ML-r²SCAN with HSE06 band edges gives Mg vacancy in CuMg2TiSe4 in I-42m (in the growth that favours it most) (remark: further charges may be stable) an energy of defect formation with the Fermi level at the gap centre of 0.8 eV.
ML-r2SCAN gives the Er1 S8 Zr4(0001) surface in R-3m a r²SCAN adsorption energy of S of -1.1 eV.
ML-HSE06 gives Al2 C1 Ca1 O6 in C2/c a predicted band gap Eg of 6.5 eV.
ML-r²SCAN+rVV10 gives single-layer WSSe (Se side down)/Cu (110) an ideal work of separation (unrelaxed) of 0.9 J/m2.
ML-r²SCAN+rVV10 gives single-layer WSi2N4/NbN (100) an ideal work of separation (unrelaxed) of 0.6 J/m2.
ML-r²SCAN+rVV10 gives Cl8 Pb2 Pu1 in C2/m a hole effective mass mp* of 2.5 m₀.
ML-r2SCAN predicts that a dilute Se solute in Sn in Fd-3m has an enthalpy of dissolution of the solute from its elemental form of -0.1 eV.
ML-PBEsol gives H1 N3 Th2 in Immm a G-modulus of 82 GPa.